Predictions of a model fitted to DFT (not calculations)

A (100)-oriented surface of monoclinic AlReSi32Ru (C2) (from the bulk band edges) was studied in ML-HSE, where its E_vac − E_VBM equals 5.08 eV.